Estimated by a model fitted to DFT

We ran ML-predicted r²SCAN+rVV10 on RhTe (10-10) deposited on BaZrN2 (001) (remark: this method failed a lab check: work of separation) and found that its ideal work of separation (W_sep) is 0.6 J/m^2.

When V3B4 (001) deposited on YMg (110) is calculated with ML-predicted r²SCAN+rVV10, the ideal work of separation (W_sep) is 3.2 J/m^2.

We ran ML-predicted r²SCAN+rVV10 on α-W (100) deposited on CdTe (100) (remark: this method failed a lab check: work of separation) and found that its ideal work of separation (W_sep) is 2.3 J/m^2.

When β-W (111) deposited on Ni (100) is calculated with ML-predicted r²SCAN+rVV10, the ideal work of separation (W_sep) is 5 J/m^2.

When CaO2H2 (0001) deposited on K2PtCl6 (111) is calculated with ML-predicted r²SCAN+rVV10, the ideal work of separation (W_sep) is 0.4 J/m^2.

When Ibam Ti6Ge5(110) on P4/mbm Hf3Si2(100) is calculated with ML-predicted r²SCAN+rVV10, the ideal work of separation (W_sep) is 3.2 J/m^2.

We ran ML-predicted r²SCAN+rVV10 on HfW2 (100) deposited on Rb2Se3 (010) (remark: this method failed a lab check: work of separation) and found that its ideal work of separation (W_sep) is 2.3 J/m^2.

We ran ML-predicted r²SCAN+rVV10 on NdZn (110) deposited on Lu2O3 (110) (remark: this method failed a lab check: work of separation) and found that its ideal work of separation (W_sep) is 1.6 J/m^2.

When Mo3B2 (110) deposited on IrSi (010) is calculated with ML-predicted r²SCAN+rVV10, the ideal work of separation (W_sep) is 4.4 J/m^2.

When Pm-3m Pd3Sn(111) on Fm-3m Co2MnSi(110) is calculated with ML-predicted r²SCAN+rVV10, the ideal work of separation (W_sep) is 3.4 J/m^2.

When ScSi (010) deposited on Sr2ZnN2 (001) is calculated with ML-predicted r²SCAN+rVV10 (remark: this method failed a lab check: work of separation), the ideal work of separation (W_sep) is 2.6 J/m^2.

We ran ML-predicted r²SCAN+rVV10 on Te2O5 (001) deposited on GaF3 (01-12) and found that its ideal work of separation (W_sep) is 1.6 J/m^2.

When MgAu (100) deposited on β-W (110) is calculated with ML-predicted r²SCAN+rVV10, the ideal work of separation (W_sep) is 3.4 J/m^2.

We ran ML-predicted r²SCAN+rVV10 on DyNiSb (110) deposited on Ca2PI (10-14) and found that its ideal work of separation (W_sep) is 0.8 J/m^2.

We ran ML-predicted r²SCAN+rVV10 on ZrTe2 (0001) deposited on Ta2Si (101) and found that its ideal work of separation (W_sep) is 1.3 J/m^2.

We ran ML-predicted r²SCAN+rVV10 on TbZn (110) deposited on Co2AlSi2 (01-11) and found that its ideal work of separation (W_sep) is 2.8 J/m^2.

When Nb(110) on KCl(001) (rock salt structure) is calculated with ML-predicted r²SCAN+rVV10 (remark: this method failed a lab check: a work of adhesion's change between two substrates), the separation work is 0.4 J/m^2.

We ran ML-predicted r²SCAN+rVV10 on TaB (001) deposited on Cu3Sn (021) and found that its ideal work of separation (W_sep) is 3.6 J/m^2.

When HfSiS (001) deposited on Mo5Si3 (100) is calculated with ML-predicted r²SCAN+rVV10, the ideal work of separation (W_sep) is 2 J/m^2.

We ran ML-predicted r²SCAN+rVV10 on Na2Te (110) deposited on cubic GeTe (110) and found that its ideal work of separation (W_sep) is 0.4 J/m^2.

When TiB (101) deposited on CaMg2Sb2 (0001) is calculated with ML-predicted r²SCAN+rVV10 (remark: this method failed a lab check: work of separation), the ideal work of separation (W_sep) is 2 J/m^2.

When K (100) deposited on Bi2Se3 (0001) is calculated with ML-predicted r²SCAN+rVV10 (remark: this method failed a lab check: work of separation), the ideal work of separation (W_sep) is 0.8 J/m^2.

When KBr (001) covered by Au (111) is calculated with ML-predicted r²SCAN+rVV10 (remark: this method failed a lab check: a work of adhesion's change between two substrates), the separation work is 0.5 J/m^2.

When Lu (10-10) deposited on PdTe2 (0001) is calculated with ML-predicted r²SCAN+rVV10, the ideal work of separation (W_sep) is 2.7 J/m^2.